All results below come from a machine-learned surrogate that estimates what the named method would give; none is a calculation or measurement. Some random noise has been added.

The interfacial work of separation (both surfaces relaxed, impurity retained by the one that binds it more strongly) that ML-estimated r2SCAN+rVV10 assigns to the Pb(111)/Sr-terminated cubic perovskite-structured SrVO3(001) interface with 0.44 ML of carbon (remark: this method has passed no lab check, and failed one on pairs that react) is 0.55 J/m².
The relaxed work of separation (cost per unit area of detaching the film, with the impurity on the more favourable face) for the Ti(0001)/Ga-terminated 211 MAX-structured Ti2GaC(0001) boundary decorated with 10.6 atoms/nm² of sulfur (remark: not checked against measurements), according to ML-estimated r2SCAN, is 0.71 J/m².
The ML-estimated r2SCAN number for the work of separation after relaxation of Ag(111) on N-terminated ε-Fe2N-structured Ta2N(11-21) with hydrogen at 7.8 atoms per nm² where the two meet (remark: not checked against measurements) is about 0.77 J/m².
[ML-estimated r2SCAN+rVV10] The relaxed separation energy per unit area for rhombohedral perovskite-structured LaAlO3(10-14) covered first with nitrogen at an areal density of 4.9 nm^-2 and then with Ag(111) (remark: this method failed a lab check: a work of adhesion's change between two substrates) is 0.8 J/m².
Note that the ML-estimated r2SCAN work of separation (relaxed separated slabs minus the joined interface, per unit area, with the impurity on its preferred side) for the Cu(001)/Al-terminated 211 MAX-structured V2AlC(0001) interface after the addition of 7.0e14 fluorine atoms per square centimetre (remark: not checked against measurements) is 0.9 J/m².
Within the ML-estimated r2SCAN+rVV10 approximation, the relaxed work of separation (cost per unit area of detaching the film, with the impurity on the more favourable face) for the Al(111)/rock salt-structured LiF(001) interface after the addition of 12.7 carbon atoms per square nanometre (remark: this method failed a lab check: a work of adhesion's change between two substrates) takes the value 0.4 J/m².
Within the ML-estimated r2SCAN+rVV10 approximation, the work of adhesion (energy per area to part the interface into relaxed surfaces, leaving the impurity where the energy is lower) for the Pd(001)/rutile-structured SnO2(110) interface with chlorine at an areal density of 5.8 nm^-2 (remark: this method failed a lab check: a work of adhesion's change between two substrates) takes the value 0.54 J/m².
